| compound | space group | system | functional | remark | result |
|---|---|---|---|---|---|
| intermetallic V4GaAl | #124 | - | ML-r2SCAN | - | K_0 135 GPa |
| P63/m Si3N4(11-20)/Pnnm RuSb2(010) | - | - | ML-r2SCAN+rVV10 | this method failed a lab check | work per unit area to separate the interface into two free surfaces 1.5 J m-2 |
| melt-quenched amorphous Si0.6Y0.32Al0.08O1.8 | - | - | ML-r2SCAN | a learned potential made the glass | predicted bandgap energy with band tails included 4.7 eV |
| Ccce AuSn4(010)/Fm-3m Cu(110), fit 2 | - | - | ML-r2SCAN+rVV10 | this method failed a lab check | work per unit area to separate the interface into two free surfaces 2.1 J m-2 |
| P63/m Ti3Se4(10-10) on Fm-3m Na2S(111), fit 2 | - | - | ML-r2SCAN+rVV10 | this method failed a lab check | work per unit area to separate the interface into two free surfaces 0.7 J m-2 |
| film of Ga(010) on LaAlO3(10−14) | - | - | ML-r2SCAN+rVV10 with HSE06 band edges | - | n-type Schottky barrier height 1.4 eV |
| rhodium containing dissolved ruthenium at 600 kelvin | - | - | ML-r2SCAN | - | Gibbs free energy of grain boundary segregation -0.1 eV |
| CaAlGaO4 (calcium aluminum gallium oxide) | #11 | (101) face | ML-r2SCAN | - | γ_surf 0.9 J m-2 |
| Pnma NiSi(011) on Pm-3m CsPbCl3(110) | - | - | ML-r2SCAN+rVV10 with HSE06 band edges | this method failed a lab check | n-type Schottky barrier height 0.7 eV |
| Ir2ZrGe (iridium zirconium germanide) | #63 | (110) face | ML-r2SCAN | - | ΔE_CO* (r2SCAN) -2.1 eV |
| Tl2FeBr2I2 | #65 | - | ML-r2SCAN+rVV10 | - | E_f -0.7 eV atom⁻¹ |
| CuTi(NH3)2(OH)6 | #2 | - | ML-r2SCAN+rVV10 and HSE06 | - | static k value 7 |
| melt-quenched amorphous Si0.48Se0.32Ge0.12Ta0.08 | - | - | ML-r2SCAN+rVV10 | a learned potential made the glass | per-atom formation energy -0.1 eV atom⁻¹ |
| KCdP | P62 | temperature: 300 | ML-r2SCAN+rVV10 | - | r2SCAN-BTE orientationally averaged lattice thermal conductivity at 300 K in the isotopically pure limit 2.1 W/(m·K) |
| melt-quenched amorphous S0.47As0.29Si0.15Te0.09 | - | - | an ML model of a learned potential | - | mass density (ρ) 2.9 g/cm3 |
| F-43m Li2AgSb(100) covered by F-43m GaAs(110), fit 3 | - | - | ML-r2SCAN+rVV10 with HSE06 band edges | - | barrier height for holes going from the film to the substrate -1.2 eV |
| BaLaFeO4 (barium lanthanum iron oxide) | #19 | (103) face | ML-RPBE | - | RPBE-calculated hydrogen adsorption energy ΔE_H* -0.7 eV |
| ZrHfO4 | P2/c | (121) surface | ML-r2SCAN | - | γ_surf 1.3 J m-2 |
| In0.75Al0.25P/Si on InP(001) | - | - | ML-HSE06+SOC | this method failed a lab check | barrier height for holes going from the first layer to the second layer -0.5 eV |
| LaAl2O4Br | #123 | Zr_La defect | ML-r2SCAN with HSE06 band edges | further charges may be stable | (+/0) charge transition level above the VBM 3.8 eV |
| Zr4ScZnCo2Ni8 | #189 | - | ML-rev-vdW-DF2 | - | predicted energy band gap 0.0 eV |
| ScI2Cl | #12 | - | ML-r2SCAN+U+rVV10 | - | electron band mass 2.2 m₀ |
| C6H6Cl2CsNO3S | #14 | - | ML-r2SCAN+rVV10 | - | modulus of elasticity in shear 6 GPa |
| BaCuScTe2Se | #63 | N_Te defect | ML-r2SCAN+rVV10 with HSE06 band edges | further charges may be stable | (0/-) charge transition level above the VBM 0.0 eV |
| amorphous Ca51Te49 oxynitride with 39% N | - | - | ML-r2SCAN | a learned potential made the glass | dielectric constant κ (static) 16 |
| BaGaIO6 | #149 | - | ML-r2SCAN | - | static k value 9 |
| LaPd7Cu5 | Imm2 | (010) surface | an ML model of the study of adsorption in HSE06 (starting from r2SCAN's structures) | - | HSE06 ΔE_ads(S) -1.8 eV |
| Pm-3m TbZn(110)/P-3m1 Li2CeN2(0001) | - | - | ML-r2SCAN+rVV10 | this method failed a lab check | work per unit area to separate the interface into two free surfaces 1.2 J m-2 |
| HfSc3AlO8 | P4bm | - | ML-r2SCAN | - | hole mass 2.2 m₀ |
| amorphous B64Si28Ba8 oxide | - | - | ML-r2SCAN+rVV10 | a learned potential made the glass | elastic modulus (E) 36 GPa |
| TiN(001) on ScN(001) (rock salt structure) | - | - | ML-r2SCAN+rVV10 | this method failed a lab check | reversible work per unit area to separate the interface into two free surfaces 0.8 J m-2 |
| MgLa2O4 | Fd-3m | - | ML-r2SCAN | - | ion-clamped dielectric constant 3.8 |